Machine-learning estimates, not calculations

At the surrogate HSE06 level, a complex of Al-site B and Al-site Mg (BAl–MgAl) in α-aluminium oxide [R$\bar{3}$c] shows a binding energy of the complex (positive if bound) for (B$_\text{Al}$-Mg$_\text{Al}$)$^{•}$ from B$_\text{Al}^{•}$ + Mg$_\text{Al}^{×}$ of 0.82 eV.
At the surrogate HSE06 level, a complex of an As-on-Ga antisite and Li in an interstitial position (As$_\text{Ga}$–Li$_\text{i}$) in GaAs (gallium(III) arsenide) (remark: shallow levels aren't counted) shows an E(+/−) - E$_{VBM}$ of 1.32 eV.
At the estimated r²SCAN level, diffusion of Hf-site Y via Hf vacancies in polar orthorhombic hafnium dioxide (-5 charge state) shows a migration barrier of 2.88 eV.
At the ML-HSE06 level, diffusion of Zn-site Fe via Zn vacancies in ZnO (zinc(II) oxide) (+1 charge state) shows a migration barrier of 1.55 eV.
According to ML-HSE06, a complex of Mo-site Mg and S-site P (MgMo–PS) in 2H-molybdenum(IV) sulfide [P6$_{3}$/mmc] has a binding energy of the complex (positive if bound) for (Mg$_\text{Mo}$-P$_\text{S}$)′ from Mg$_\text{Mo}^{×}$ + P$_\text{S}$′ of 1.07 eV.
According to ML-estimated HSE06, a complex of Sc-site B and Sc-site Zr (BSc–ZrSc) in cubic scandium(III) oxide has a binding energy of the complex (positive if bound) for Fermi energy at mid-gap of 0.32 eV.
At the surrogate HSE06 level, a complex of a native Ga interstitial and Li in an interstitial position (Ga$_\text{i}$–Li$_\text{i}$) in β-gallia (remark: shallow levels aren't counted) shows an E(4+/2+) - E$_{VBM}$ of 3.21 eV.
At the ML-predicted HSE06 level, S on O's site next to Se on O's site in bixbyite In2O3 [Ia-3] shows a binding energy of the complex (positive if bound) for (S$_\text{O}$-Se$_\text{O}$)$^{••}$ from S$_\text{O}^{••}$ + Se$_\text{O}^{×}$ of 0.68 eV.
At the ML-estimated HSE06 level, a complex of Mg-site Na and Cl in an interstitial position (Na$_\text{Mg}$–Cl$_\text{i}$) in MgO (magnesia) (remark: shallow levels aren't counted) shows an E(+/0) - E$_{VBM}$ of 0.15 eV.
According to surrogate HSE06, a complex of W-site Zn and a missing W atom (ZnW–VW) in 2H-tungsten(IV) selenide has a binding energy of the complex (positive if bound) for (Zn$_\text{W}$-V$_\text{W}$)′′′ from Zn$_\text{W}$′′ + V$_\text{W}$′ of 0.49 eV.
According to ML-estimated HSE06, a complex of Si-site Re and a missing Si atom (ReSi–VSi) in α-quartz silicon dioxide [P3$_{2}$21] (remark: shallow levels aren't counted) has an E(3+/2+) - E$_{VBM}$ of 0.2 eV.
According to surrogate HSE06, a complex of Al-site As and Al-site Nb (AsAl–NbAl) in AlN (aluminium nitride) has a binding energy of the complex (positive if bound) for neutral defects of 0.94 eV.